Rough figures, taken from calculations and perturbed at random.

If you need the binding energy (positive if they attract) (N_O(-1) + v_O(+2) → N_O–v_O(+1)) for N on O's site next to a vacancy of O in InGaZnO4 (P2/m, an ordered alloy), approximate PBE0 gives 1.4 eV.
With the approximate r²SCAN functional, the binding energy (positive if they attract) (C_O(+2) + N_O(-1) → C_O–N_O(+1)) for a N–C defect pair (N_O–C_O) in ferroelectric orthorhombic HfO2 works out to 2.54 eV.
Density functional theory with approximate HSE06 puts the binding energy (positive if they attract) (Al_Zr(0) + Ge_Zr(+1) → Al_Zr–Ge_Zr(+1)) for Al on Zr's site next to Ge on Zr's site in monoclinic ZrO2 (P21/c) (remark: the host may rearrange around Al_Zr–Ge_Zr(+1)) at 0.6 eV.
In the case of C on N's site next to Mg on B's site in h-BN (P63/mmc) (remark: C_N–Mg_B(-2) has rearranged away from the named sites), the binding energy (positive if they attract) (Fermi level at mid-gap) from approximate HSE06 is 0.5 eV.
What does approximate HSE06 give for the binding energy (positive if they attract) (Fermi level at the valence band's top) of a vacancy–C defect pair (Va_As–C_As) in zinc-blende GaAs (F-43m, No. 216) (remark: v_As can rearrange into a lower defect)? 0.73 eV.
